Compound, Space group, Case, Theory, Remark, Result
AlP/GaAsP (P content 43.75%) heterojunction grown on GaAs(001), -, -, ML-HSE06 + SOC, this method failed a lab check, barrier height for electrons going from AlP to GaAs0.5625P0.4375 0.58 eV
Imm2 Cu2SnTe3(010) on P-6m2 WC(11-20), -, -, ML-r2SCAN+rVV10, this method failed a lab check, interface separation energy 2.02 J/m^2
HfMgSb2Pd2Pt2, "Pnma, No. 62", -, ML-r²SCAN, -, estimated band-gap energy 0.00 eV
Na8CeMnOs2O12, "P-31m, No. 162", -, ML-r²SCAN, -, average electron effective mass 10.2 mₑ
Te3O7(AsO4), P212121, (011) surface, ML-r²SCAN, -, surface formation energy 0.45 J/m^2
Ni, Fm-3m, dilute Ge solute, ML-r²SCAN, -, solution energy relative to the elemental solute -0.78 eV
La6NiRh2, "P2_1/c, No. 14", "vacancy-mediated La self-diffusion, path: the easiest", ML-r2SCAN on a learned potential's paths, -, diffusion barrier 0.63 eV
Na2Cu, C2221, -, ML-r²SCAN, -, formation energy per atom 0.16 eV/atom
CaMgGe3, "Pm-3n, No. 223", -, ML-r²SCAN, -, mean linear CTE at 300 K 20.1 ppm/°C
TiCoBr2, "Amm2, No. 38", "neutral V_{Br} center, Br-rich conditions", ML-r²SCAN, -, formation enthalpy 2.85 eV
HfZr2Mo3O15, Fddd, -, ML-r²SCAN, -, r2SCAN electronic dielectric constant 4.14
Ni2V2O7, C2/c, V vacancy, ML-r2SCAN with HSE06 band edges, further charges may be stable, (+/0) donor level above the valence band 1.29 eV
La4SnO8, "C2/m, No. 12", (71-1) facet, ML-r²SCAN, -, surface formation energy 0.80 J/m^2
amorphous Si52Mg48 oxynitride with 44% N, -, -, ML-r2SCAN+rVV10, a learned potential made the glass, modulus of elasticity in tension 147 GPa
amorphous Al17Se57Te26, -, -, ML-r2SCAN with HSE06's shift, a learned potential made the glass; this method failed a lab check, estimated optical band gap (Tauc) 0.92 eV
KInSi2O6, C2/c, -, ML-r²SCAN, -, r2SCAN electronic dielectric constant 2.89
ML Sb2Te3/Pd(100), -, -, ML-r2SCAN+rVV10, -, work per unit area to rigidly separate the interface 2.36 J/m^2
CoSnF6, "R-3, No. 148", -, ML-HSE06, -, high-frequency relative permittivity 2.22
AcFeTeO6, "P-31c, No. 163", -, ML-r2SCAN+U and HSE06, -, static dielectric constant κ 14.3
ML ZrS2/ZrC(100), -, -, ML-r2SCAN+rVV10 with HSE06 band edges, this method failed a lab check, n-type Schottky barrier height 0.27 eV
CsTlF4, "Pbcm, No. 57", -, ML-r²SCAN, -, effective mass of holes 5.2 mₑ
PbSnO3/NaTa0.5Sb0.5O3 heterojunction grown on Ba0.5Pb0.5TiO3(001), -, -, an ML model of a dielectric-dependent hybrid + SOC, this method failed a lab check, barrier height for holes going from PbSnO3 to NaTa0.5Sb0.5O3 0.99 eV
Ti7AlAg2Sb8Mo2, "P3, No. 143", -, ML-r²SCAN, -, modulus of elasticity in shear 49.0 GPa
Pd(111) (Fm-3m) grown on CuTe(001) (Pmmn), -, -, ML-r2SCAN+rVV10, this method failed a lab check, interface separation energy 1.56 J/m^2